Estimated by a model fitted to DFT

CsCl(100)/monoclinic BiVO4(010) interface
functional: ML-r2SCAN+rVV10
W_sep: 0.2 J/m²

HoTl(110)/LaCuO2(01-12) interface
functional: ML-r2SCAN+rVV10
remark: this method failed a lab check: work of separation
W_sep: 1.6 J/m²